Surrogate-model predictions

[ML-predicted r2SCAN+rVV10] V₃Sn (100) [Pm3̄n] deposited on strontium yttrium oxide (001) [Pnma] (remark: this method failed a lab check: work of separation): ideal work of separation = 1.76 J/m^2
[ML-predicted r2SCAN+rVV10] Cu₃Al (021) [Pmmn] deposited on magnesium silicon arsenide (110) [I4̄2d] (remark: this method failed a lab check: work of separation): ideal work of separation = 1.63 J/m^2
[ML-predicted r2SCAN+rVV10] AlInP₂ (001) [P4̄m2] [zincblende (100)] deposited on AlInAs₂ (001) [P4̄m2] [zincblende (100)]: ideal work of separation = 1.23 J/m^2
[ML-predicted r2SCAN+rVV10] RbO (011) [Immm] deposited on barium tritelluride (101) [P4̄2₁m]: ideal work of separation = 0.28 J/m^2